Estimates from a network trained on simulations (not calculations)

formula	method	remark	estimated Tauc gap [eV]
amorphous Ta41Fe29Zn23Si7 oxide	ML-r2SCAN with HSE06's shift	a learned potential made the glass; this method failed a lab check	4.37
a-Sr0.53Hf0.38La0.09O0.57N0.57	ML-r2SCAN with HSE06's shift	a learned potential made the glass; this method failed a lab check	2.94
a-Ag10W7Se83	ML-r2SCAN with HSE06's shift	a learned potential made the glass; this method failed a lab check	1.03
amorphous 57.5B2O3–20.5BaO–14.2ZnO–7.9HfO2 (mol%)	ML-r2SCAN with HSE06's shift	a learned potential made the glass; this method failed a lab check	6.38
a-Ga26As15Se59	ML-r2SCAN with HSE06's shift	a learned potential made the glass; this method failed a lab check	1.63
Ge29Ga6In62Ta3 metallic glass	ML-r2SCAN with HSE06's shift	a learned potential made the glass; this method failed a lab check	0.61
a-Al0.49Y0.33Ge0.18O1.004N0.391	ML-r2SCAN with HSE06's shift	a learned potential made the glass; this method failed a lab check	4.23
amorphous Hf57Sr36Fe7 oxynitride with 14% N	ML-r2SCAN with HSE06's shift	a learned potential made the glass; this method failed a lab check	3.99
amorphous 39.3Al2O3–21.4La2O3–29.1SiO2–10.3Sc2O3 (mol%)	ML-r2SCAN with HSE06's shift	a learned potential made the glass; this method failed a lab check	6.15
amorphous Nb35Zr34La31 oxide	ML-r2SCAN with HSE06's shift	a learned potential made the glass; this method failed a lab check	4.57
amorphous Pd78Si22 oxide	ML-r2SCAN with HSE06's shift	a learned potential made the glass; this method failed a lab check	3.36
a-Al29As33Se38	ML-r2SCAN with HSE06's shift	a learned potential made the glass; this method failed a lab check	1.92
a-Sb24Nb9Se62In5	ML-r2SCAN with HSE06's shift	a learned potential made the glass; this method failed a lab check	1.27
amorphous Mg47La36Ga17 oxynitride with 35% N	ML-r2SCAN with HSE06's shift	a learned potential made the glass; this method failed a lab check	3.09
amorphous 70.1SiO2–21.4B2O3–8.4P2O5 (mol%)	ML-r2SCAN with HSE06's shift	a learned potential made the glass; this method failed a lab check	8.01
amorphous 62Ta2O5–23Y2O3–15Sc2O3 (mol%)	ML-r2SCAN with HSE06's shift	a learned potential made the glass; this method failed a lab check	4.86